formula	symmetry	theory	result
Na2CaMg3Ga2S8	P1	ML-DFT-r2SCAN	r2SCAN-calculated ε_inf 3.98
Ir3Mn2La	Imm2	ML-DFT-r2SCAN	plasma frequency 2.36 eV